The numbers that follow are not calculations or measurements: all are machine-learned estimates of what the specified method would give. Some random noise has been added.

Within ML-r2SCAN, the interfacial dopant segregation energy for one Mn atom in an interstitial position located at the Ge(001)/ZrGe2 (C49) boundary (remark: an idealized interface) comes to -3.2 eV.
Checked the ML-r2SCAN segregation energy (best interface site versus semiconductor bulk, negative values favour pile-up) for the Ta2B (relaxed from COD 1511330)/Si(111) heterointerface hosting Bi occupying one Si site (remark: an idealized interface) and got -1.25 eV.
For Be on a host lattice site located at the Si(110)/Ca boundary (remark: an idealized interface), we find the ML-r2SCAN segregation energy (best interface site versus semiconductor bulk, negative values favour pile-up) to be -1.3 eV.
Property: segregation energy per atom (most stable interface position minus a position inside the semiconductor); system: a substitutional Te atom at the interface between YRh2 (relaxed from COD 1537870) and Si(001) (remark: an idealized interface); ML-r2SCAN value: -2.2 eV.
Within the ML-r2SCAN approximation, the solute segregation energy (energy with the dopant at its preferred interface site less that with it in the semiconductor) for Ag (fcc) on Si(110) with one C atom in place of a host Si atom at the interface (remark: an idealized interface) takes the value -0.2 eV.
Result for C substituting for Si at an interface site in the amorphous Sc0.9Hf0.1O1.55/Si(001) stack (remark: an idealized interface; a learned potential made the glass), ML-r2SCAN level, segregation energy per dopant atom: -0.54 eV.
Turning to the Sn-on-Ge substitution where Gd3Si5 meets Ge(110) (remark: an idealized interface), the ML-r2SCAN segregation energy (negative when the best interface site is more stable than a site inside the semiconductor) amounts to -0.6 eV.
For a system consisting of a single Mg atom replacing Si at the buried interface of GdSi-covered Si(110) (remark: an idealized interface), the ML-r2SCAN interface segregation energy is about -2.8 eV.
ML-r2SCAN predicts the segregation energy (best interface site versus semiconductor bulk, negative values favour pile-up) for the Be-on-Ge substitution at the interface that Ge(110) forms with VGe2 (remark: an idealized interface) to be -0.4 eV.
Based on ML-r2SCAN, the dopant segregation energy for the W interstitial at the junction of Nb and Si(110) (remark: an idealized interface) is estimated at -2.5 eV.
In the ML-r2SCAN description of Al on the Si sublattice at the buried interface of LuSi-covered SiGe(001) (remark: an idealized interface), the interface segregation energy (referenced to the dopant inside the semiconductor, negative if the best interface site attracts it) is about -1.0 eV.
For a substitutional B atom at the interface between amorphous Dy0.6Hf0.4O1.7 and SiGe3(001) (remark: an idealized interface; a learned potential made the glass), the ML-r2SCAN dopant segregation energy (best interface site relative to the semiconductor interior, negative if the interface is preferred) is -0.1 eV.
For the segregation energy (negative when the best interface site is more stable than a site inside the semiconductor) of the Au interstitial at the buried interface of NiGe-covered SiGe(001) (remark: an idealized interface), ML-r2SCAN yields -2.2 eV.
Question: For Sb occupying one Si site at the interface between CoSi and Si(111) (remark: an idealized interface), what is the interface segregation energy (referenced to the dopant inside the semiconductor, negative if the best interface site attracts it) in ML-r2SCAN? Answer: -1.13 eV.
